formula  functional  remark  result
AlAs0.4375Sb0.5625/Hg0.375Zn0.625Se on InAs(001)  ML-HSE06 with spin–orbit coupling  this method failed a lab check  VBM of AlAs0.4375Sb0.5625 relative to Hg0.375Zn0.625Se 0.46 eV
In0.125Al0.0625Ga0.8125As0.125Sb0.875/Hg0.25Cd0.5625Mg0.1875Se interface (substrate: GaSb(110))  ML-HSE06 with spin–orbit coupling  this method failed a lab check  VBM of In0.125Al0.0625Ga0.8125As0.125Sb0.875 relative to Hg0.25Cd0.5625Mg0.1875Se 1.35 eV
Zn0.125Cd0.125Mg0.75S0.75Se0.25/Al0.125In0.875P interface (substrate: GaAs(110))  ML-HSE06 with spin–orbit coupling  this method failed a lab check  VBM of Zn0.125Cd0.125Mg0.75S0.75Se0.25 relative to In0.875Al0.125P -1.60 eV
CdS0.75Te0.25/HgS on InP(001)  ML-HSE06 with spin–orbit coupling  this method failed a lab check  VBM of CdS0.75Te0.25 relative to HgS 0.11 eV
In0.0625Ga0.9375N/In0.125Al0.875N on In0.125Ga0.875N(0001)  ML-HSE06 with spin–orbit coupling  this method failed a lab check  VBM of In0.0625Ga0.9375N relative to In0.125Al0.875N 0.40 eV
ZnTe0.6875S0.3125/GaP0.375As0.625 interface (substrate: InAs(110))  ML-HSE06 with spin–orbit coupling  this method failed a lab check  VBM of ZnS0.3125Te0.6875 relative to GaAs0.625P0.375 -0.40 eV
Ga0.25In0.75P/In0.5Al0.5As0.625Sb0.375 interface (substrate: InP(001))  ML-HSE06 with spin–orbit coupling  this method failed a lab check  VBM of In0.75Ga0.25P relative to In0.5Al0.5As0.625Sb0.375 -0.61 eV
Al0.875In0.125As/In0.0625Al0.9375As0.9375P0.0625 interface (substrate: GaAs(001))  ML-HSE06 with spin–orbit coupling  this method failed a lab check  VBM of In0.125Al0.875As relative to In0.0625Al0.9375As0.9375P0.0625 0.10 eV
InN/In0.1875Al0.375Ga0.4375N interface (substrate: GaN(0001))  ML-HSE06 with spin–orbit coupling  this method failed a lab check  VBM of InN relative to In0.1875Al0.375Ga0.4375N 0.86 eV
AlAs/Sn0.09375Ge0.90625 interface (substrate: GaAs(001))  ML-HSE06 with spin–orbit coupling  this method failed a lab check  VBM of AlAs relative to Ge0.90625Sn0.09375 -1.44 eV
In0.0625Ga0.9375As0.6875P0.3125/Al0.25Ga0.75As0.8125P0.1875 interface (substrate: GaAs(110))  ML-HSE06 with spin–orbit coupling  this method failed a lab check  VBM of In0.0625Ga0.9375As0.6875P0.3125 relative to Al0.25Ga0.75As0.8125P0.1875 0.10 eV
GaAs0.0625Sb0.9375/In0.875Al0.125As on GaAs(110)  ML-HSE06 with spin–orbit coupling  this method failed a lab check  VBM of GaAs0.0625Sb0.9375 relative to In0.875Al0.125As 0.81 eV